Estimates, from a fitted model

# ML-estimated thermal conductivity [W/(m K)]; ML-estimated shear modulus μ [gigapascals]; ML-estimated Debye temperature θ_D [kelvins]
Ge3NiP4 is 9, 49.5, 436
P2Pd5O10 [#2] is 7.8, 30.3, 311
Cs3Ni3BH12 is 3.6, 9.4, 204
S1.8O0.2Si is 3.0, 13.5, 289
Ba4Tl3As3Se3S is 0.51, 18.7, 174
ZnSnP1.55As0.45 is 3.8, 38.0, 334
ZrNiP is 11, 95, 448
CsSe is 0.69, 6.5, 123
MnP2O5 is 3.3, 28.9, 407
HfMn2S4 [Pnma] is 1.7, 32.5, 290
Na2Hg3Te4 is 0.41, 9.8, 120
Ca3AlBiCl12 is 0.58, 9.1, 196
MgAgAs3F18 is 1.3, 8.2, 207
KGaW2O8 is 2.7, 22.8, 277
TlDyS2 is 1.3, 26.9, 209
MoOF2 is 10, 33.1, 322
YbCoSb is 3.9, 43.1, 238
AlGe2 is 31, 36.3, 320
LaTaSe4 is 0.9, 23.1, 197
Zn0.89Be0.11Te is 5.1, 24.9, 231
Fe2Rh is 58, 68, 374
Zr0.78Ti0.22CoSb is 12, 80, 393
LiTcO4 is 2.8, 16.2, 304
CdGeSe3 is 1.0, 16.2, 192